Estimates, from a fitted model

For each compound: ML-estimated formation enthalpy [eV/atom]; ML-estimated Debye temperature θ_D [kelvin]; ML-estimated thermal conductivity λ [W/(m K)]
RhBr₃ (P2₁/c, #14): -0.58 163 1.81
Tl₂CdAg₂TeS₂: -0.32 139 0.314
TiRh₂: -0.62 362 16.5
RuTe3: -0.34 251 5.7
Ag₂Au₈O₁₃: -0.13 240 4.66
Tl₂₀Ag₃ (Pm-3n, #223): 0.01 84.5 22.6
Zn₂C: 0.15 506 13.6
Gd₀.₁₄Nd₀.₈₆ScO₃: -3.9 522 2.65